These calculated values have been blurred a little, so none is exact

approximate HSE06 run on polar orthorhombic HfO2 in Pca21, complex of an interstitial H atom and a Ti-for-Hf substitution finished: (2-/3-) defect level above the top of the valence band = 5.52 eV
approximate HSE06 run on ordered Hf0.5Zr0.5O2 in Pc, complex of an interstitial H atom and an Y-for-Hf substitution, chemically ordered alloy finished: (0/2-) defect level above the top of the valence band = 3.59 eV
approximate HSE06 run on low quartz (SiO2), complex of a Mg-for-Si substitution and a C-for-Si substitution (remark: the host may rearrange around C_Si–Mg_Si(+1); C_Si–Mg_Si can rearrange into a lower defect) finished: (1+/0) defect level above the top of the valence band = 1.67 eV
approximate HSE06 run on α-Al2O3 in R-3c, complex of a vacant Al site and a Mg-for-Al substitution (remark: Mg_Al–v_Al(-4) may not be converged; Mg_Al–v_Al can rearrange into a lower defect) finished: (3-/4-) defect level above the top of the valence band = 2.94 eV